Surrogate-model predictions

A complex of an extra Cu atom between lattice sites and the Ta_In substitutional defect at nearest-neighbour separation in cubic In2O3 was studied in estimated HSE06 (remark: shallow levels aren't counted), where its transition level for +3/+2 relative to the VBM equals 2.44 eV.

Within surrogate HSE06, a single Y atom replacing Hf and In on the Hf sublattice on neighbouring sites in monoclinic HfO2 (remark: shallow levels aren't counted) is found to have a ε(+1/0) above the valence band maximum of 0.28 eV.

Within ML-HSE06, the Si_Zn substitutional defect next to one Ge atom in place of a host Zn atom in zinc-blende ZnTe (remark: shallow levels aren't counted) is found to have a +2/0 level relative to the VBM of 1.26 eV.

The N_O-V_Zr complex in HfZrO4 (space group Pc) (an ordered alloy) was studied in ML-HSE06 (remark: shallow levels aren't counted), where its -3/-5 level, VBM-referenced equals 3.03 eV.

Within ML-predicted HSE06, a beryllium vacancy beside lithium on the beryllium site in wurtzite BeO (space group P63mc) (remark: shallow levels aren't counted) is found to have a 0/-1 level, VBM-referenced of 1.71 eV.

Within ML-estimated HSE06, barium in place of one gallium atom next to titanium substituting for gallium in monoclinic Ga2O3 (remark: shallow levels aren't counted) is found to have a transition level above valence band (+1/0) of 0.93 eV.

Within surrogate HSE06, the Mo monovacancy with a single Li interstitial as its nearest neighbour in 2H-MoS2 (space group P63/mmc) (remark: shallow levels aren't counted) is found to have a transition level above valence band (0/-1) of 0.3 eV.

Within surrogate HSE06, the nearest-neighbour configuration of Sn substituting for In and Ga substituting for P in zinc-blende InP (space group F-43m) (remark: shallow levels aren't counted) is found to have a ε(+2/+1) above the valence band maximum of 0.14 eV.

A complex of palladium on a lattice site and vanadium at an interstitial site in diamond cubic silicon was studied in surrogate HSE (remark: shallow levels aren't counted), where its (+2/+1) charge transition level above the VBM equals 0.04 eV.

Within surrogate HSE06, the Mg_Si substitutional defect as a nearest neighbour of the Nb_Si substitutional defect in beta-Si3N4 (space group P63/m) (remark: shallow levels aren't counted) is found to have a location of ε(-1/-2) above the valence band edge of 4.41 eV.

Within ML-estimated HSE06, the Mn interstitial as a nearest neighbour of the Sb_La substitutional defect in hexagonal La2O3 (remark: shallow levels aren't counted) is found to have a transition level above valence band (+6/+5) of 1.02 eV.

Within estimated HSE06, the C_Al-Mg_Al pair in θ-Al2O3 (remark: shallow levels aren't counted) is found to have a ε(-2/-3) above the valence band maximum of 6.55 eV.

Substitutional Ta on the Zr sublattice next to a Ni atom at an interstitial site in monoclinic ZrO2 was studied in ML-predicted HSE06 (remark: shallow levels aren't counted), where its ε(+1/0) referenced to the valence band edge equals 4.45 eV.

Nb occupying one Ge site as a nearest neighbour of the Mn interstitial in rutile GeO2 (space group P42/mnm) was studied in surrogate HSE06 (remark: shallow levels aren't counted), where its location of ε(+5/+4) above the valence band edge equals 0.12 eV.

Within ML-predicted HSE06, a single Fe atom replacing Ga adjacent to one Hf atom in place of a host Ga atom in wurtzite GaN (remark: shallow levels aren't counted) is found to have a +1/0 level relative to the VBM of 2.14 eV.

Within estimated HSE06, Ga on P's site next to In on Ga's site in cubic GaP (remark: shallow levels aren't counted) is found to have a 0/-1 charge-state transition energy above the VBM of 1.01 eV.

A complex of Se on the C site and interstitial H in 4H-SiC (space group P63mc) was studied in ML-estimated HSE06 (remark: shallow levels aren't counted), where its +1/-1 level relative to the VBM equals 3.07 eV.

Within ML-estimated HSE06, interstitial Co beside O on the F site in CaF2 (space group Fm-3m) (remark: shallow levels aren't counted) is found to have a ε(0/-1) referenced to the valence band edge of 7.77 eV.

The nearest-neighbour pair of interstitial Zn and Cu at an interstitial site in wurtzite ZnO (space group P63mc) was studied in surrogate HSE06 (remark: shallow levels aren't counted), where its transition level above valence band (+3/+1) equals 2.25 eV.

Within ML-predicted HSE06, a Co interstitial paired with interstitial H in bixbyite Y2O3 (remark: shallow levels aren't counted) is found to have a transition level above valence band (+3/+2) of 1.96 eV.

Sb on Sc's site next to interstitial K in cubic Sc2O3 (space group Ia-3) was studied in surrogate HSE06 (remark: shallow levels aren't counted), where its thermodynamic charge transition level (-1/-3) from the valence band equals 5.6 eV.

Within surrogate HSE06, Nb on Si's site next to interstitial Cu in alpha-quartz SiO2 (space group P3221) (remark: shallow levels aren't counted) is found to have a ε(+2/+1) − E_V of 3.23 eV.

Within ML-estimated HSE06, a complex of a P_O substitution and substitutional Sb on the Ce sublattice in fluorite CeO2 (remark: shallow levels aren't counted) is found to have a +6/+4 charge-state transition energy above the VBM of 1.47 eV.

Within ML-predicted HSE06, a single Mn interstitial as a nearest neighbour of the Te-on-Sb substitution in zinc-blende GaSb (remark: shallow levels aren't counted) is found to have a transition level for +2/+1 relative to the VBM of 0.25 eV.